Estimated by a model fitted to DFT

α-SnO (P4/nmm), Al on Sn's site next to Mo on Sn's site by ML-HSE → binding energy (positive if they attract) (Fermi level at mid-gap) 0.52 eV
4H-SiC, I(Si)-F(Si) by estimated HSE → binding energy (positive if they attract) (between neutral defects) 2.54 eV
h-BN, Cu(i)-N(B) by surrogate HSE → binding energy (positive if they attract) (N_B(0) + Cu_i(-1) → N_B–Cu_i(-1)) 2.7 eV
HfSiO4 (No. 141), Be(i)-P(Si) by ML-estimated HSE → binding energy (positive if they attract) (P_Si(-1) + Be_i(0) → P_Si–Be_i(-1)) 1.66 eV
Si-I, Co(i)-Cl(i) by surrogate HSE → binding energy (positive if they attract) (Cl_i(+1) + Co_i(+1) → Cl_i–Co_i(+2)) 0.01 eV
wurtzite GaN (P63mc), Hf on Ga's site next to interstitial Cu by surrogate HSE → binding energy (positive if they attract) (Hf_Ga(+1) + Cu_i(-1) → Hf_Ga–Cu_i(0)) 1.08 eV
ZB InP, N(P)-Mo(In) by ML-HSE → binding energy (positive if they attract) (Mo_In(+2) + N_P(0) → Mo_In–N_P(+2)) 0.09 eV
wurtzite AlN (No. 186), Na(i)-C(Al) by ML-HSE → binding energy (positive if they attract) (C_Al(+1) + Na_i(+1) → C_Al–Na_i(+2)) 0.23 eV
monoclinic ZrO2 (No. 14), Li(i)-Ti(Zr) by ML-estimated HSE → binding energy (positive if they attract) (Ti_Zr(-1) + Li_i(+1) → Ti_Zr–Li_i(0)) 0.68 eV
2H-MoS2 (No. 194), Ta(Mo)-Be(Mo) by ML-estimated HSE → binding energy (positive if they attract) (Be_Mo(0) + Ta_Mo(-1) → Be_Mo–Ta_Mo(-1)) 0.27 eV
rutile SnO2, Se(O)-Ca(Sn) by surrogate HSE → binding energy (positive if they attract) (Ca_Sn(-1) + Se_O(0) → Ca_Sn–Se_O(-1)) 1.26 eV
HfZrO4 (Pc), Sr on Zr's site next to interstitial H, an ordered alloy by estimated HSE → binding energy (positive if they attract) (Sr_Zr(-2) + H_i(-1) → Sr_Zr–H_i(-3)) 0.36 eV